Estimated by a model fitted to DFT

ML-r²SCAN+rVV10 run on trinickel phosphide (110) (I-4) on top of potassium chloride (110) (Fm-3m) (remark: this method failed a lab check: work of separation) finished: W_sep = 0.54 J/m²
ML-r²SCAN+rVV10 run on I41/amd Sn(101) on R-3c NdAlO3(0001) (remark: this method failed a lab check: work of separation) finished: W_sep = 0.68 J/m²
ML-r²SCAN+rVV10 run on lead telluride (110) (Fm-3m) on top of RbLaS2(10-14) (R-3m) finished: W_sep = 0.46 J/m²
ML-r²SCAN+rVV10 run on Cmcm LaRh(010) on P63/mmc RhTe(10-11) finished: W_sep = 2.18 J/m²
ML-r²SCAN+rVV10 run on palladium monotelluride (10-10) (P63/mmc) on top of PtAl(100) (P213) finished: W_sep = 1.29 J/m²
ML-r²SCAN+rVV10 run on lead(111) (Fm-3m) on top of cobalt monogermanide (100) (C2/m) finished: W_sep = 1.59 J/m²
ML-r²SCAN+rVV10 run on cobalt chromite (111) (Fd-3m) on top of cuprous oxide (111) (Pn-3m) finished: W_sep = 1.37 J/m²
ML-r²SCAN+rVV10 run on Pt3Te4(0001) (R-3m) on top of copper(110) (Fm-3m) finished: W_sep = 1.59 J/m²
ML-r²SCAN+rVV10 run on strontium pyroniobate (010) (Cmc21) on top of rubidium selenide (110) (Fm-3m) finished: W_sep = 0.72 J/m²
ML-r²SCAN+rVV10 run on P213 RuGe(110) on Aea2 Si2CN4(100) finished: W_sep = 1.26 J/m²
ML-r²SCAN+rVV10 run on LiTl(100) (Pm-3m) on top of aluminum phosphide (100) (F-43m) (remark: this method failed a lab check: work of separation) finished: W_sep = 1.45 J/m²
ML-r²SCAN+rVV10 run on lanthanum(001)/Ti-terminated titanium tin carbide (0001) (remark: this method has passed no lab check, and failed one on pairs that react) finished: W_sep = 2.51 J/m²